According to ML-r2SCAN with HSE06 band edges, F on O's site in Cu2WO4 (space group P-1) (in the growth that favours it most) (remark: further charges may be stable) has a formation energy ΔEf with the Fermi level at the center of the bandgap of 1.21 eV. According to ML-r2SCAN, quasi-harmonic to first order, cubic Y3In2V3O12 (space group Ia-3d) has an αV/3 at 300 K (r2SCAN) of 7.9 ppm/°C. At the ML-DFT (r2SCAN) level, BeAl2Si2 (space group P63/mmc) shows a bulk modulus B of 87 GPa. According to ML-r2SCAN+rVV10 with HSE06 band edges, Fe(110) on MgWO4(010) has an electron Schottky barrier of 0.57 eV. At the ML model of the study of adsorption in HSE06+D4 (starting from r2SCAN's structures) level, a (20-21) slab of trigonal La6Co2Rh (space group P-31m) shows a ΔE_N* (HSE06+D4) of -1.98 eV. At the ML-r2SCAN+rVV10 level, amorphous C0.95H0.05 (2.896 g/cm3) (remark: a learned potential made the glass) shows a formation energy of 0.57 eV atom⁻¹. At the ML-hybrid DFT (HSE06) level, rhombohedral TiW2Al2C2 (space group R-3m) shows a predicted energy gap of 0.00 eV. According to ML-DFT (r2SCAN), triclinic TiGeRuO6 (space group P-1) has a hole mass of 3.3 m_e.